* SrAs2F12 (P2_1/c, No. 14): ML-r²SCAN and r²SCAN+rVV10 low-frequency dielectric constant 4.95
* Al2MnO4 (Fd-3m, No. 227): ML-r²SCAN+U, with HSE06's ε∞ low-frequency dielectric constant 9.0
* Nb24CrLa7O72 (P1, No. 1): ML-r²SCAN low-frequency dielectric constant 28.8
* ZnP2O6 (C2/m, No. 12): ML-r²SCAN and HSE06 low-frequency dielectric constant 8.3
* N12ScO20 (I222, No. 23): ML-r²SCAN+U and HSE06 low-frequency dielectric constant 6.48
* RhTmSr3O6 (R-3c, No. 167): ML-r²SCAN low-frequency dielectric constant 13.2
* Bi3La5O12 (P2_12_12_1, No. 19): ML-PBEsol+U low-frequency dielectric constant 21.5
* HgCu2SiSe3S (Cm, No. 8): ML-r²SCAN low-frequency dielectric constant 15.6